Surrogate-model predictions

When the complex formed by silicon replacing hafnium and copper replacing hafnium in monoclinic hafnium dioxide is calculated with surrogate HSE06 (remark: shallow levels aren't counted), the charge-state transition level (2-/3-) referenced to the VBM is 3.12 eV.
When migration of the Co_Si–Vac_Si pair in 3C-silicon carbide (space group F-43m, No. 216) (q=+1) is calculated with ML-estimated HSE06, the migration barrier is 5.91 eV.
When the complex formed by zirconium replacing aluminum and yttrium replacing aluminum in α-aluminium oxide is calculated with estimated HSE06, the binding energy E_b (Y_Al⁰ + Zr_Al⁰ → (Y_Al-Zr_Al)⁰, positive means attraction) is 0.36 eV.
We ran estimated HSE06 on the complex formed by a manganese interstitial and fluorine replacing oxygen in baddeleyite (zirconium oxide) and found that its binding energy E_b (F_O⁺ + Mn_i²⁺ → (F_O-Mn_i)³⁺, positive means attraction) is -0.37 eV.
When the complex formed by a sodium interstitial and a potassium interstitial in α-quartz silicon dioxide is calculated with estimated HSE06, the binding energy E_b (K_i⁺ + Na_i⁺ → (K_i-Na_i)²⁺, positive means attraction) is -0.96 eV.
When the complex formed by calcium replacing gallium and carbon replacing gallium in wurtzite gallium(III) nitride is calculated with ML-estimated HSE06, the binding energy E_b (C_Ga⁺ + Ca_Ga⁻ → (C_Ga-Ca_Ga)⁰, positive means attraction) is 1.17 eV.
When the complex formed by a hydrogen interstitial and a substitutional phosphorus dopant in diamond cubic silicon is calculated with surrogate HSE06, the binding energy E_b (P_Si⁺ + H_i⁺ → (P_Si-H_i)²⁺, positive means attraction) is -0.48 eV.
When Sc on In's site next to interstitial C in bixbyite In2O3 (space group Ia-3) is calculated with ML-HSE06 (remark: shallow levels aren't counted), the charge-state transition level (2+/+) under the CBM is 0.18 eV.